At the ML-HSE06 with spin–orbit coupling level, the InAlAs (In fraction 0.6875)/InP heterojunction on a (001) InAs substrate (remark: this method failed a lab check) shows a barrier height for holes going from the first layer to the second layer of 0.18 eV.